We used a machine-learned model to estimate what the named method would give for every value below; these are not calculations or measurements. Some random noise has been added.

In ML-estimated DFT-HSE06, the E<sub>b</sub> (neutral defects, positive if bound) associated with Hf on Ge's site next to Sn on Ge's site in diamond-cubic Ge (Fd-3m) is 0.56 eV.
For the binding energy (positive if they attract) (between neutral defects) for interstitial Fe next to interstitial W in ceria (CeO2) (Fm-3m), the ML-estimated DFT-HSE06 value is 0.7 eV.
The ML-estimated DFT-r2SCAN functional places the dopant segregation energy (best interface site relative to the semiconductor interior, negative if the interface is preferred) for the amorphous Zr0.6Tm0.4O1.54N0.17/Si(001) heterointerface hosting one O atom in an interstitial position (remark: an idealized interface; a learned potential made the glass) at about -0.9 eV.
Using ML-estimated DFT-HSE06, we find that the binding energy E$_b$ (neutral defects, positive means attraction) for the aluminum–tin complex ($\mathrm{Al_{Ge}}$–$\mathrm{Sn_{Si}}$) in zinc blende Si$_{0.5}$Ge$_{0.5}$ (long-range-ordered alloy) is 0.4 eV.
The table lists the ML-estimated DFT-r2SCAN dopant segregation energy for the ZrW2/Si(001) heterointerface hosting an interstitial Ag atom (remark: an idealized interface) as -2.05 eV.
Next is a Be–S defect pair (Be_Zr–S_O) in baddeleyite (ZrO2), where ML-estimated DFT-HSE06 puts the pairing energy (positive if bound) for neutral pair from neutral constituents at 2.1 eV.
Turning to the Bi(0001)/TaN-terminated TaN(10-11) (tungsten carbide structure) interface after the addition of B at a dose of 4.9e14 cm^-2 (remark: not checked against measurements), the ML-estimated DFT-r2SCAN relaxed separation work (lower of the values for leaving the impurity on the film or on the substrate) amounts to 0.7 J m-2.
We consider Tl(0001) in contact with MoB2(01-12) (rhombohedral MoB2 type) across an interface containing 1.4e15 atoms/cm² of O (remark: not checked against measurements), for which the ML-estimated DFT-r2SCAN work of separation after relaxation is 1.2 J m-2.
Q: What is the ML-estimated DFT-HSE06 association energy for neutral defects (isolated defects minus complex) for a defect pair of an O-site vacancy and the Na interstitial in alpha-quartz SiO2? A: 2.36 eV.
Property: film-substrate work of separation (including relaxation, with the impurity remaining on the surface where it is more stable); system: the Ir(111)/La2O3(0001) (A-type sesquioxide type) interface with 5.6 atoms/nm² of Cl (remark: this method failed a lab check: a work of adhesion's change between two substrates); ML-estimated r2SCAN+rVV10 value: about 0.9 J m-2.
Method: ML-estimated DFT-r2SCAN; property: bulk-to-interface transfer energy (dopant energy at the best interface site minus that in the semiconductor); structure: the amorphous Zr0.8Sc0.2O1.9/Ge(001) heterointerface hosting the C_Ge substitutional defect (remark: an idealized interface; a learned potential made the glass); value: about -0.82 eV.
The ML-estimated DFT-HSE06 functional places the association energy for neutral defects (positive = bound) for a complex of the palladium interstitial and sodium replacing molybdenum (Pd_{i}–Na_{Mo}) in 2H-molybdenum disulphide (P6_3/mmc, No. 194) at 1.9 eV.
